Approximate values from a learned model for real and hypothetical materials

ML-r2SCAN+rVV10 with HSE06 band edges gives a Fm-3m NaCl(100)/R-3m RbLaO2(10-14) junction a valence band lineup (film measured from the substrate) of -2.07 eV.
ML-r2SCAN gives Rh2ZnB (Cmcm) a Drude plasma frequency of 4.92 eV.
ML-HSE06 with spin–orbit coupling predicts that Ge0.875Si0.125/Ge0.5Si0.5, strained to Si0.84375Ge0.15625 (110) (remark: this method failed a lab check) has a valence band lineup (first layer measured from the second layer) of 0.41 eV.
ML-r2SCAN+rVV10 gives Ba2IClF2 (P4mm) a bulk modulus B0 of 37.7 GPa.
ML-r2SCAN+rVV10 gives the (100) face of GaO(OH) (Pnma) an E_vac − E_VBM of 7.58 eV.
ML-r2SCAN+rVV10 predicts that CuGa2PSe2 (I-4m2) (remark: without LO-TO splitting) has a top zone-centre optical mode of 362 cm^-1.
ML-r2SCAN+D3 predicts that Se52Ge27As21 glass (remark: a learned potential made the glass) has a per-atom formation energy of -0.09 eV atom⁻¹.
ML-HSE06 gives Ca3Lu3ZnIr3CO18 (P-1) an estimated band gap Eg of 1.02 eV.